Estimates for ideal, clean interfaces

According to ML-r²SCAN+rVV10, Pt2Ge3 (100) deposited on ZnV2O6 (001) (remark: this method failed a lab check: work of separation) has an interface separation energy of 0.7 J m⁻².